Estimates, from a fitted model

Table. ML-estimated fundamental band gap [eV].
Cu₄BaO₅: 1.13
GeCuPtS₂: 1.05
La₀.₆Eu₀.₄Fe₄P₁₂: 0.12
BiFe₂EuO₆: 1.89
EuLi₃GeN₃: 1.84
MnBa₂Ge₂O₇: 3.64
Ru₀.₉Rh₀.₁S₁.₉₂: 1.25
Mg₀.₉₈Zn₀.₀₂GeN₂: 4.10
Li₀.₁₄Rb₀.₈₆AsSe₂: 1.70
PdEu₂LaBr₇: 2.59
BiS0.66Se0.34I: 1.37
Zn₁₅Te₁₂Cl₁₀S₃₄: 2.22
TiO₁.₈₄Br₀.₁₆: 2.57
K₀.₅SiPb₁.₆₉₇₅Hg₀.₀₅₂₅S₄: 2.25
trigonal Cs₃Sb₀.₃₃Bi₁.₆₇Cl₉ (space group No. 150): 2.96
Hg₂RbBr₅: 3.05